Estimated by a model fitted to DFT

{"formula": "orthorhombic ScAlN2(010) [wurtzite (10-10)] covered by rhombohedral RbTbSe2(10-14)", "xc": "ML-predicted r2SCAN+rVV10", "interfacial work of separation [J m⁻²]": 0.9}
{"formula": "Pnma TiB(101) on Pm-3m ThTe(110)", "xc": "ML-predicted r2SCAN+rVV10", "interfacial work of separation [J m⁻²]": 2.5}
{"formula": "Fm-3m TaN(100) on I-43m Pd16S7(110)", "xc": "ML-predicted r2SCAN+rVV10", "interfacial work of separation [J m⁻²]": 2.5}
{"formula": "GdFeO3-type SrRuO3(010) covered by NaCl-type InTe(100)", "xc": "ML-predicted r2SCAN+rVV10", "interfacial work of separation [J m⁻²]": 1.3}